single-layer Bi2Te3 contacted by Sn(100) | ML-r2SCAN+rVV10 with HSE06 band edges (remark: this method failed a lab check) | E_c − E_F at the interface -0.65 eV
single-layer BiOI contacted by CoSi2(110) | ML-r2SCAN+rVV10 with HSE06 band edges (remark: this method failed a lab check) | E_c − E_F at the interface -0.26 eV
single-layer SnSe2 contacted by Al(100) | ML-r2SCAN+rVV10 with HSE06 band edges (remark: this method failed a lab check) | E_c − E_F at the interface 0.29 eV
single-layer α-In2Se3 (octahedral In down) contacted by Co(0001) | ML-r2SCAN+rVV10 with HSE06 band edges (remark: this method failed a lab check) | E_c − E_F at the interface -0.31 eV